Machine-learning estimates, not calculations

Calculations on a RuO2(110)/Mo2C(111) junction with ML-predicted r2SCAN+rVV10 yield a separation work of 3.87 J/m^2.
With ML-predicted r2SCAN+rVV10, we obtain for a TaNi3(010)/TaB(111) junction a separation work of 5.16 J/m^2.
With ML-predicted r2SCAN+rVV10, we obtain for an AlN(0001)A/6H SiC(0001)B junction a separation work of 7.32 J/m^2.
Calculations on Pnma Co2Si(001) on Fm-3m LaTe(100) with ML-predicted r2SCAN+rVV10 yield a separation work of 2.13 J/m^2.
With ML-predicted r2SCAN+rVV10, we obtain for Cmcm ZrTe5(010) on P63/mcm Hf5Ge3(0001) a separation work of 1.8 J/m^2.
With ML-predicted r2SCAN+rVV10, we obtain for P6222 TaGe2(10-11) on P6/mmm LaZn5(10-10) a separation work of 2.67 J/m^2.
With ML-predicted r2SCAN+rVV10, we obtain for a GaO2H(100)/cubic ZrO2(110) junction a separation work of 1.33 J/m^2.
With ML-predicted r2SCAN+rVV10, we obtain for a HoTl(100)/ZrSi2(001) junction a separation work of 2.82 J/m^2.
With ML-predicted r2SCAN+rVV10, we obtain for a Be(10-10)/CuAl(10-1) junction a separation work of 2.56 J/m^2.
With ML-predicted r2SCAN+rVV10, we obtain for Pnma ZrPtGe(100) on Fm-3m Au(100) a separation work of 3.53 J/m^2.
With ML-predicted r2SCAN+rVV10, we obtain for P-3m1 Ta2C(01-11) on P63/mmc WSe2(0001) (remark: this method failed a lab check: work of separation) a separation work of 1.01 J/m^2.
With ML-predicted r2SCAN+rVV10, we obtain for a hexagonal YSi2(10-10)/La2O2Te(101) junction (remark: this method failed a lab check: work of separation) a separation work of 0.6 J/m^2.
Calculations on a Nb2B3(010)/CuAu3(100) junction with ML-predicted r2SCAN+rVV10 yield a separation work of 3.63 J/m^2.
With ML-predicted r2SCAN+rVV10, we obtain for an AlB2(10-11)/Ir(111) junction a separation work of 4.17 J/m^2.
Calculations on a NbAs(001)/La3TaO7(110) junction with ML-predicted r2SCAN+rVV10 (remark: this method failed a lab check: work of separation) yield a separation work of 1.97 J/m^2.
Calculations on a Pt3Si(10-1)/AlInP2(112) [zincblende (110)] junction with ML-predicted r2SCAN+rVV10 (remark: this method failed a lab check: work of separation) yield a separation work of 2.2 J/m^2.